Predictions of a model fitted to DFT for materials that may not exist (not simulated directly):

[ML-PBEsol] CaZrNi4 (Cmmm): predicted band-gap energy = 0.0 eV